Estimates for ideal, clean interfaces

P-6m2 NbN(10-10) on Pnnm In4Se3(010) | ML-estimated r²SCAN+rVV10 (remark: this method failed a lab check: work of separation) | work of separation: 0.4 J/m^2
Mo(110) [Im$\bar{3}$m]/LiGa(100) [Fd$\bar{3}$m] stack | ML-estimated r²SCAN+rVV10 | work of separation: 2.88 J/m^2